RhSiPO6 (P2/m, No. 10), temperature: 300
functional: ML-DFT (r2SCAN)
isotopically pure average lattice thermal conductivity at 300 K (r2SCAN, BTE): 30.5 W/m·K

CaYInO4 (calcium yttrium indium oxide) (Pnma, No. 62), temp. 300 K
functional: ML-DFT (r2SCAN)
kL (no isotope scattering): 8.3 W/m·K

Ca3Zn2FeC6O18 (P1, No. 1), temp. 300 K
functional: ML-r²SCAN+U
kL (no isotope scattering): 2.34 W/m·K

Bi6Sn2Lu2Sb2O17 (Pnma, No. 62), temp. 300 K
functional: ML-DFT (r2SCAN)
kL (no isotope scattering): 1.28 W/m·K

Pb2(BiO3)F (P63/m), at 300 K
functional: ML-DFT (r2SCAN)
kL (no isotope scattering): 1.06 W/m·K

MgTi3Br8 (P4/m), at 300 K
functional: ML-r²SCAN+U+rVV10
kL (no isotope scattering): 2.34 W/m·K

ordered MnTe0.75S0.25 (P-43m, No. 215), temp. 300 K
functional: ML-r²SCAN+rVV10
kL (no isotope scattering): 4.0 W/m·K

Dy4Li5Si4O16F (I-4, No. 82), temp. 300 K
functional: ML-DFT (r2SCAN)
kL (no isotope scattering): 3.2 W/m·K

ordered Ba0.25Ca0.75O (C2/m, No. 12), temperature: 300
functional: ML-DFT (r2SCAN)
isotopically pure average lattice thermal conductivity at 300 K (r2SCAN, BTE): 3.4 W/m·K

NaSbO3 (P21), at 300 K
functional: ML-r²SCAN+U
kL (no isotope scattering): 4.3 W/m·K

CdZn2GeTe2S2 (C2, No. 5), temperature: 300
functional: ML-DFT (r2SCAN)
isotopically pure average lattice thermal conductivity at 300 K (r2SCAN, BTE): 3.6 W/m·K

Bi2ZnSr2Te2O8 (P-1, No. 2), temp. 300 K
functional: ML-DFT (r2SCAN)
kL (no isotope scattering): 1.51 W/m·K